compound; method; segregation free energy at grain boundaries (ΔF_seg) [eV]
Sb solute in Cu at 850 K; ML-r2SCAN meta-GGA; -0.71
K solute in Ag at 850 K; ML-r2SCAN meta-GGA; -0.78
V solute in W at 550 K; ML-r2SCAN meta-GGA; -0.19
F solute in Ti at 550 K; ML-r2SCAN meta-GGA; -0.18
Ca solute in Al at 500 K; ML-r2SCAN meta-GGA; -1.11
Hf solute in Cu at 800 K; ML-r2SCAN meta-GGA; -0.83
Sn solute in Ta at 700 K; ML-r2SCAN meta-GGA; -0.44
Tc in hcp Co at 600 K; ML-r2SCAN meta-GGA; -0.22